Estimates for ideal, clean interfaces

{"compound": "platinum silicide (100) on an ytterbium (100) substrate", "method": "ML-r²SCAN+rVV10", "ideal work of separation [J m-2]": 3.3}